ML estimates (not simulated directly).

Calculations on Ge2Bi15SbS26 (R-3m) with ML-r2SCAN+rVV10 (remark: without LO-TO splitting) yield a maximum zone-center phonon frequency (no LO-TO splitting) of 307 cm⁻¹.
With ML-r2SCAN, we obtain for CuScZrBi4 (Imma) (remark: without LO-TO splitting) a maximum zone-center phonon frequency (no LO-TO splitting) of 204 cm⁻¹.
Calculations on ZnGa2SeS3 (P1) with ML-r2SCAN+rVV10 (remark: without LO-TO splitting) yield a maximum zone-center phonon frequency (no LO-TO splitting) of 358 cm⁻¹.
With ML-r2SCAN, we obtain for lanthanum cobalt oxide (Pm-3m) (remark: without LO-TO splitting) a maximum zone-center phonon frequency (no LO-TO splitting) of 576 cm⁻¹.
Calculations on TaAl4VSb2O16 (Cm) with ML-r2SCAN+rVV10 (remark: without LO-TO splitting) yield a maximum zone-center phonon frequency (no LO-TO splitting) of 908 cm⁻¹.
With ML-r2SCAN+rVV10, we obtain for RbB4O6F (C2) (remark: without LO-TO splitting) a maximum zone-center phonon frequency (no LO-TO splitting) of 1490 cm⁻¹.
Calculations on Cs4Mn5In4Co2O20 (P2) with ML-r2SCAN+U (remark: without LO-TO splitting) yield a maximum zone-center phonon frequency (no LO-TO splitting) of 687 cm⁻¹.
With ML-PBE0, we obtain for Lu6SnO11 (Cmc21) (remark: without LO-TO splitting) a maximum zone-center phonon frequency (no LO-TO splitting) of 703 cm⁻¹.
With ML-r2SCAN, we obtain for Rb2SrNpO6 (Fm-3m) (remark: without LO-TO splitting) a maximum zone-center phonon frequency (no LO-TO splitting) of 745 cm⁻¹.
Calculations on silicon phosphide (C2/m) with ML-r2SCAN+rVV10 (remark: without LO-TO splitting) yield a maximum zone-center phonon frequency (no LO-TO splitting) of 545 cm⁻¹.
Calculations on Li2La2Pr4Ni6Rh (Cmmm) with ML-r2SCAN (remark: without LO-TO splitting) yield a maximum zone-center phonon frequency (no LO-TO splitting) of 286 cm⁻¹.
With ML-r2SCAN, we obtain for barium tetragermanate (Pca21) (remark: without LO-TO splitting) a maximum zone-center phonon frequency (no LO-TO splitting) of 932 cm⁻¹.
Calculations on CaRu2O4 (Fd-3m) with ML-r2SCAN+U (remark: without LO-TO splitting) yield a maximum zone-center phonon frequency (no LO-TO splitting) of 619 cm⁻¹.
With ML-r2SCAN, we obtain for AlInGe2As2 (P3m1) (remark: without LO-TO splitting) a maximum zone-center phonon frequency (no LO-TO splitting) of 363 cm⁻¹.
Calculations on LiScP2S6 (P-31c) with ML-r2SCAN+rVV10 (remark: without LO-TO splitting) yield a maximum zone-center phonon frequency (no LO-TO splitting) of 601 cm⁻¹.
With ML-HSEsol, we obtain for Sr3Mo2O9 (C2/c) (remark: without LO-TO splitting) a maximum zone-center phonon frequency (no LO-TO splitting) of 902 cm⁻¹.
With ML-HSEsol, we obtain for NiScZrSbSe6 (Pc) (remark: without LO-TO splitting) a maximum zone-center phonon frequency (no LO-TO splitting) of 274 cm⁻¹.
Calculations on Ag2OF (P-3m1) with ML-r2SCAN (remark: without LO-TO splitting) yield a maximum zone-center phonon frequency (no LO-TO splitting) of 469 cm⁻¹.
With ML-r2SCAN+rVV10, we obtain for K3Y3UPS11 (R-3m) (remark: without LO-TO splitting) a maximum zone-center phonon frequency (no LO-TO splitting) of 443 cm⁻¹.
With ML-r2SCAN, we obtain for Ca9AgAs2RhS8 (R-3m) (remark: without LO-TO splitting) a maximum zone-center phonon frequency (no LO-TO splitting) of 322 cm⁻¹.
With ML-r2SCAN, we obtain for La4Ga3P3O18 (Pm) (remark: without LO-TO splitting) a maximum zone-center phonon frequency (no LO-TO splitting) of 1071 cm⁻¹.
Calculations on Sm(OH)3 (P63/m) with ML-r2SCAN (remark: without LO-TO splitting) yield a maximum zone-center phonon frequency (no LO-TO splitting) of 3775 cm⁻¹.
With ML-r2SCAN, we obtain for Li3CeNp2Ga2S9 (C2/m) (remark: without LO-TO splitting) a maximum zone-center phonon frequency (no LO-TO splitting) of 391 cm⁻¹.
With ML-r2SCAN, we obtain for CuCd3 (P63/mmc) (remark: without LO-TO splitting) a maximum zone-center phonon frequency (no LO-TO splitting) of 167 cm⁻¹.